Neural-network predictions

With ML-r2SCAN+rVV10, we obtain for monolayer WS$_{2}$ supported on RhTe$_{2}$ a work of separation without relaxation of 0.3 J m⁻². With ML-DFT (r2SCAN), we obtain for Pb$_{4}$TiIr$_{3}$O$_{14}$ (R$\bar{3}$m) an enthalpy of formation of -1.4 eV atom⁻¹.